Estimates, from a fitted model

For each compound: ML-estimated volume per atom [Å³]; ML-estimated thermal conductivity [W/(m K)]
Mn$_{2}$SO$_{6}$ 12.03, 3.68
Nb$_{0.01}$Re$_{0.99}$O$_{3}$ 13.19, 97
KSr3PH8I3 22.0, 0.91
LaMnSiO$_{5}$ 12.10, 3.26
RbCaSi 34.6, 1.41
LuAl$_{3}$B$_{4}$S$_{12}$ 19.28, 2.05
LiCaInN$_{2}$ 12.98, 7.2
AlC$_{2}$H$_{6}$TeF$_{3}$ 12.63, 1.46